Estimates for ideal, clean interfaces

Within ML-predicted r²SCAN+rVV10, P6$_{3}$/mmc Ru(10$\bar{1}$1) on Fd$\bar{3}$m LaRu$_{2}$(100) is found to have a W$_{sep}$ of 4.08 J/m2.
Pnma TiB(210) on Fdd2 Ba$_{3}$P$_{4}$(100) was studied in ML-predicted r²SCAN+rVV10 (remark: this method failed a lab check: work of separation), where its W$_{sep}$ equals 2.21 J/m2.
P4/nmm ZrSiS(001) on P$\bar{3}$m1 Hf$_{2}$N$_{2}$S(01$\bar{1}$1) was studied in ML-predicted r²SCAN+rVV10 (remark: this method failed a lab check: work of separation), where its W$_{sep}$ equals 1.01 J/m2.
the Sr(001)–CaSnO$_{3}$(001) (orthorhombic perovskite structure) interface was studied in ML-predicted r²SCAN+rVV10 (remark: this method failed a lab check: a work of adhesion's change between two substrates), where its W$_{sep}$ equals 2.34 J/m2.
C2/m CuAl(001) on Fm$\bar{3}$m TbTe(100) was studied in ML-predicted r²SCAN+rVV10, where its W$_{sep}$ equals 1.46 J/m2.
Within ML-predicted r²SCAN+rVV10, Pnma PbBr$_{2}$(001) on Pnma InSbS$_{3}$(001) is found to have a W$_{sep}$ of 0.23 J/m2.
Within ML-predicted r²SCAN+rVV10, Fm$\bar{3}$m Co$_{2}$FeAl(111) on P6$_{3}$/mmc AuSn(10$\bar{1}$0) is found to have a W$_{sep}$ of 2.81 J/m2.
P6$_{3}$mc ZnS(0001)A [4H polytype] on P$\bar{3}$m1 SnSe$_{2}$(0001) was studied in ML-predicted r²SCAN+rVV10, where its W$_{sep}$ equals 0.23 J/m2.
Within ML-predicted r²SCAN+rVV10, P6$_{3}$/mmc Ti(0001) on P$\bar{3}$m1 SrMg$_{2}$As$_{2}$(0001) (remark: this method failed a lab check: work of separation) is found to have a W$_{sep}$ of 1.77 J/m2.
Within ML-predicted r²SCAN+rVV10, P6/mmm SrAg$_{5}$(10$\bar{1}$0) on I4/mcm W$_{2}$B(001) is found to have a W$_{sep}$ of 2.83 J/m2.
Pnma Ca$_{2}$Si(001) on P$\bar{3}$m1 Ho$_{2}$O$_{2}$Se(01$\bar{1}$1) was studied in ML-predicted r²SCAN+rVV10, where its W$_{sep}$ equals 1.07 J/m2.
Within ML-predicted r²SCAN+rVV10, R$\bar{3}$c Ga$_{2}$O$_{3}$(01$\bar{1}$2) on Pmc2$_{1}$ InGaN$_{2}$(010) [wurtzite (10-10)] is found to have a W$_{sep}$ of 1.58 J/m2.
Within ML-predicted r²SCAN+rVV10, I$\bar{4}$2d CuAlTe$_{2}$(001) on I$\bar{4}$2d AgGaSe$_{2}$(101) is found to have a W$_{sep}$ of 0.75 J/m2.
the Cu(111)–TiSi$_{2}$(010) (C49 structure) interface was studied in ML-predicted r²SCAN+rVV10 (remark: this method has passed no lab check, and failed one on pairs that react), where its W$_{sep}$ equals 3.13 J/m2.
P6$_{3}$/mmc C(0001) on F$\bar{4}$3m ZnTe(111)B was studied in ML-predicted r²SCAN+rVV10 (remark: this method failed a lab check: work of separation), where its W$_{sep}$ equals 0.2 J/m2.
P6/mmm AlB$_{2}$(10$\bar{1}$1) on P6$_{3}$mc BeO(11$\bar{2}$0) was studied in ML-predicted r²SCAN+rVV10 (remark: this method failed a lab check: work of separation), where its W$_{sep}$ equals 0.55 J/m2.
Within ML-predicted r²SCAN+rVV10, I4/mmm SnF$_{4}$(001) on Pa$\bar{3}$ MgSe$_{2}$(100) is found to have a W$_{sep}$ of 0.26 J/m2.
P63/mmc Re(0001) on P-3m1 Sb2Te(0001) was studied in ML-predicted r²SCAN+rVV10, where its W$_{sep}$ equals 1.9 J/m2.
R$\bar{3}$c LaCuO$_{3}$(10$\bar{1}$4) on P$\bar{3}$m1 SiTe$_{2}$(01$\bar{1}$1) was studied in ML-predicted r²SCAN+rVV10, where its W$_{sep}$ equals 1.44 J/m2.
Within ML-predicted r²SCAN+rVV10, P$\bar{3}$m1 SiTe$_{2}$(10$\bar{1}$0) on Pm$\bar{3}$m CsPbF$_{3}$(110) (remark: this method failed a lab check: work of separation) is found to have a W$_{sep}$ of 0.18 J/m2.
Within ML-predicted r²SCAN+rVV10, Im$\bar{3}$m W(100) on P6/mmm TaB$_{2}$(10$\bar{1}$2) is found to have a W$_{sep}$ of 6.43 J/m2.
Within ML-predicted r²SCAN+rVV10, P6$_{3}$/mmc Ru(10$\bar{1}$0) on P6$_{3}$/mmc Cd(0001) is found to have a W$_{sep}$ of 2.85 J/m2.
Within ML-predicted r²SCAN+rVV10, Fm$\bar{3}$m CoSi$_{2}$(111) on I4/mmm In(110) is found to have a W$_{sep}$ of 1.86 J/m2.
P6/mmm ThNi$_{2}$(0001) on F$\bar{4}$3m InP(111)A was studied in ML-predicted r²SCAN+rVV10 (remark: this method failed a lab check: work of separation), where its W$_{sep}$ equals 3.37 J/m2.